Machine-learning estimates, not calculations

* silicon-I, C-Fe pair (Cᵢ–Feᵢ): ML-HSE06 E_bind (Cᵢ⁰ + Feᵢ⁰ -> (Cᵢ-Feᵢ)⁰, energy released on pairing) 1.5 eV
* β-gallia (C2/m), F on the O site next to vanadium in an interstitial position: ML-predicted HSE06 E_bind (Fermi level at the host's own trapped hole's level, energy released on pairing) -1.07 eV
* α-quartz germanium oxide (P3₁21), migration of the H interstitial, singly negative: ML-r²SCAN migration barrier 0.88 eV
* cubic magnesia (Fm-3m), La-N pair (La_Mg–N_O): ML-HSE06 (remark: shallow levels aren't counted) charge-state transition level (+4/+2) referenced to the VBM 0.04 eV